Estimated by a model fitted to DFT

formula  space group  system  theory  remark  result
4H-SiC  P63mc  nearest-neighbour pair of F at a site normally held by C and an extra C atom between lattice sites  surrogate HSE06  shallow levels aren't counted  transition level above valence band (0/-1) 2.63 eV
monoclinic Ga2O3  -  substitutional S on the O site immediately neighbouring one C atom in an interstitial position  ML-predicted HSE06  shallow levels aren't counted  transition level above valence band (+2/+1) 2.45 eV
GeO2  P42/mnm  N interstitial with charge +3, rutile  ML-estimated r2SCAN  -  migration barrier 1.47 eV
baddeleyite-type HfO2  -  Na on Hf's site next to Si on Hf's site  surrogate HSE06  -  binding energy of the -4 complex 0.22 eV
Si3N4  P63/m  mobile interstitial C in the -2 charge state, β-phase  surrogate r2SCAN  -  migration enthalpy 1.17 eV
bixbyite In2O3  -  one W atom in place of a host In atom directly beside the Hf_In substitutional defect  ML-predicted HSE06  -  binding energy in the neutral charge state -0.53 eV
wurtzite GaN  -  Li on Ga's site next to interstitial O  estimated HSE06  shallow levels aren't counted  energy of the 0/-1 transition above the valence band top 1.15 eV
rock-salt MgO  -  complex of a H atom at an interstitial site and an extra, interstitial Mn atom  surrogate HSE06  shallow levels aren't counted  E(+3/+2) − E_VBM 2.35 eV
cassiterite (SnO2)  -  C on Sn's site next to Nb on Sn's site  estimated HSE06  -  binding energy (positive if they attract) (C_Sn(0) + Nb_Sn(+1) → C_Sn–Nb_Sn(+1)) 0.52 eV
bulk hexagonal BN  -  nearest-neighbor pair of a Mg atom occupying a B site and C on the B site  estimated HSE06  -  pair binding energy at total charge -1 0.66 eV
HfZrO4  Pc  S on the O site beside an In_Hf substitution, an ordered alloy  estimated HSE06  shallow levels aren't counted  transition level above valence band (+3/+1) 1.8 eV
diamond cubic Si  Fd-3m  C_Si-Mn_i pair  surrogate HSE06  -  binding energy (positive if they attract) (Fermi level at the valence band's top) -0.09 eV